Surrogate-model predictions

ML-predicted DFT-HSE06 gives the Li_{i}–Na_{Hf} pair in baddeleyite-type HfO2 a complex binding energy (Na_{Hf}′ + Li_{i}^• → (Na_{Hf}–Li_{i})^×, positive means attraction) of 0.84 eV.
surrogate DFT-HSE06 gives the Ti_{Ga}–S_{As} pair in GaAs a complex binding energy (S_{As}^• + Ti_{Ga}^× + e⁻ → (S_{As}–Ti_{Ga})^×, positive means attraction) of 0.3 eV.